A fitted model's guesses for known or invented materials (not first-principles results).

Compound & Symmetry & Case & Method & Remark & Result \\
\hline
a-Si27.6Nb4.9O67.5 & - & - & ML-r2SCAN with HSE06's shift & a learned potential made the glass; this method failed a lab check & estimated optical gap E_opt from Tauc extrapolation 5.14 eV \\
RuBr4 & P2/m & - & ML-HSE06 & - & estimated bandgap 1.31 eV \\
MnZr4(NbO4)6 & Fdd2 & - & ML-r2SCAN+U & without LO-TO splitting & maximum zone-center phonon frequency (no LO-TO splitting) 893 cm⁻¹ \\
Bi12TiO20 & I23, #197 & Tb_Bi defect, in the growth regime where the defect forms most readily & ML-r2SCAN with HSE06 band edges & further charges may be stable & formation energy (EF = Eg/2) 0.55 eV \\
crystalline W3Zn–Al2O3 interface, interfacial oxygen 4.5 nm⁻² & - & - & ML-r2SCAN & a learned potential made the glass & rigid work of separation 2.18 J m⁻² \\
Tl4Ce3YS8 & R-3m, #166 & T = 300 K & ML-r2SCAN+rVV10 & - & lattice thermal conductivity κ_pure of isotopically pure material 1.29 W m-1 K-1 \\
a-Al39.4Zr1.6O51.8N7.1 & - & - & ML-r2SCAN+rVV10 & a learned potential made the glass & density (d) 3.27 g cm⁻³ \\
LiTaO3(10-14) slab & R-3c, #167 & - & ML-PBEsol & - & ionization energy 6.98 eV \\
AlxGa1−xAs (x = 0.8125)/AlAs heterojunction on a (110) GaAs substrate & - & - & ML-HSE06+SOC & this method failed a lab check & valence-band edge of Al0.8125Ga0.1875As above that of AlAs 0.11 eV \\
SrAlF5 & C2/c & - & ML-r2SCAN & - & optical permittivity ε_opt 1.96 \\
a-Hf23.8Zr4.2Ta2.3Nb2.3O67.4 & - & - & ML-r2SCAN with HSE06's shift & a learned potential made the glass; this method failed a lab check & estimated optical gap E_opt from Tauc extrapolation 4.62 eV \\
amorphous germanium-silicon-tellurium (25 at.% Ge, 31 at.% Si and 44 at.% Te) & - & - & ML-r2SCAN with HSE06's shift & a learned potential made the glass; this method failed a lab check & estimated optical gap E_opt from Tauc extrapolation 0.74 eV \\